compound & symmetry & method & plasmonic quality −ε1/ε2 at 633 nm \\
\hline
Co$_2$SnSb$_4$P$_2$S$_4$ & P-6m2 & ML-r²SCAN & 0.0 \\
Zr$_6$Tc$_5$Au & Immm & ML-r²SCAN & 0.0 \\
SrNiCuIn & F-43m & ML-r²SCAN & 0.7 \\
Ca$_3$Al$_3$Zn$_2$Fe$_4$Ni$_4$ & P4/mmm & ML-r²SCAN & 0.3 \\
Y$_6$Sn$_5$Te$_9$Au & C2/m & ML-r²SCAN+rVV10 & 0.0 \\
Zn$_3$F$_4$Al$_2$ & P3m1 & ML-r²SCAN & 1.4 \\
Si$_5$MgIn$_6$ & Immm & ML-r²SCAN & 0.2 \\
YMnZn$_4$ & F-43m & ML-r²SCAN & 0.3 \\